ML-r²SCAN gives AgF2 (Immm) (remark: without LO-TO splitting) a top optical phonon of 418 cm-1.

ML-r²SCAN gives AgY2VO6 (#2) (remark: without LO-TO splitting) a top optical phonon of 869 cm-1.

ML-r²SCAN gives CaYAuS3 (C2) (remark: without LO-TO splitting) a top optical phonon of 317 cm-1.

ML-r2SCAN+U gives Ni2CoF6 (#136) (remark: without LO-TO splitting) a top optical phonon of 532 cm-1.

ML-r²SCAN predicts that MgHgSi2As4 (#82) (remark: without LO-TO splitting) has a top optical phonon of 394 cm-1.

ML-r²SCAN predicts that Sr6SmGa(BO3)6 (Cm) (remark: without LO-TO splitting) has a top optical phonon of 1363 cm-1.

ML-r²SCAN gives FrCa(CO3)F (P-62m) (remark: without LO-TO splitting) a top optical phonon of 1456 cm-1.

ML-r²SCAN gives Sr3ZrO5 (R3m) (remark: without LO-TO splitting) a top optical phonon of 699 cm-1.